ML estimates for real and hypothetical materials (not simulated directly):

the interface between Cr(110) and Y2Si2O7(111) was studied in ML-r²SCAN+rVV10 (remark: this method failed a lab check), where its W_sep equals 1.55 J/m².
Within ML-r²SCAN+rVV10, the interface between AgMg(110) and β-silicon nitride-structured Si3N4(10−10) (remark: this method failed a lab check) is found to have a W_sep of 2.03 J/m².
Within ML-r²SCAN+rVV10, the interface between Pb(001) and HfSiO4(100) (remark: this method failed a lab check) is found to have a W_sep of 0.42 J/m².
the interface between Ag(111) and PbWO4(101) was studied in ML-r²SCAN+rVV10 (remark: this method failed a lab check), where its W_sep equals 0.51 J/m².